{"compound": "amorphous Si0.41Ti0.29Y0.3O1.85", "method": "ML-r2SCAN+rVV10", "remark": "a learned potential made the glass", "elastic modulus [GPa]": 94}
{"compound": "amorphous W0.74Ti0.13Al0.13", "method": "ML-r2SCAN", "remark": "a learned potential made the glass; the modulus is about 15% above a fully relaxed glass's", "elastic modulus [GPa]": 196}
{"compound": "amorphous silicon calcium oxynitride (Ca/(Si+Ca) = 0.29, N/(N+O) = 0.07)", "method": "ML-r2SCAN+rVV10", "remark": "a learned potential made the glass", "elastic modulus [GPa]": 75}
{"compound": "amorphous Al54La46 oxynitride with 28% N", "method": "ML-r2SCAN+rVV10", "remark": "a learned potential made the glass", "elastic modulus [GPa]": 103}